* Fm-3m Pd(100) on Pm-3m BaSnO3(100), fit 3: ML-r2SCAN+rVV10 with HSE06 band edges (remark: this method failed a lab check) electron barrier 0.3 eV
* hexagonal V<sub>2</sub>AlC (0001)/orthorhombic BaTiO<sub>3</sub> (100) stack: ML-r2SCAN+rVV10 with HSE06 band edges (remark: this method failed a lab check) electron barrier 0.3 eV
* cubic TiN (100)/rhombohedral CuFeO<sub>2</sub> (01-12) stack: ML-r2SCAN+rVV10 with HSE06 band edges (remark: this method failed a lab check) electron barrier 0.6 eV
* hexagonal NbN (10-11)/orthorhombic YBO<sub>3</sub> (100) stack: ML-r2SCAN+rVV10 with HSE06 band edges (remark: this method failed a lab check) electron barrier 2.4 eV
* cubic Nb<sub>3</sub>Pt (110)/rhombohedral ZnSnF<sub>6</sub> (01-12) stack: ML-r2SCAN+rVV10 with HSE06 band edges (remark: this method failed a lab check) electron barrier 0.4 eV
* tetragonal TiAlN<sub>2</sub> (001) [rock salt (100)]/cubic MgTe (110) stack: ML-r2SCAN+rVV10 with HSE06 band edges (remark: this method failed a lab check) electron barrier 0.8 eV
* cubic Cu (100)/tetragonal MgF<sub>2</sub> (100) stack: ML-r2SCAN+rVV10 with HSE06 band edges (remark: this method failed a lab check) electron barrier 2.5 eV
* P6/mmm ThNi2(10-11) on Pnma SrTa2O6(100): ML-r2SCAN+rVV10 with HSE06 band edges (remark: this method failed a lab check) electron barrier 0.2 eV
* I4/m Ti5Se4(100) on I4/mmm Sr2TiO4(001): ML-r2SCAN+rVV10 with HSE06 band edges (remark: this method failed a lab check) electron barrier 0.6 eV
* hexagonal V<sub>2</sub>GaC (0001)/tetragonal ZrSiO<sub>4</sub> (110) stack: ML-r2SCAN+rVV10 with HSE06 band edges (remark: this method failed a lab check) electron barrier 1.5 eV
* cubic MgCu<sub>2</sub> (110)/cubic HgF<sub>2</sub> (110) stack: ML-r2SCAN+rVV10 with HSE06 band edges (remark: this method failed a lab check) electron barrier -0.2 eV
* tetragonal TaRu (101)/cubic NaBr (100) stack: ML-r2SCAN+rVV10 with HSE06 band edges (remark: this method failed a lab check) electron barrier 1.2 eV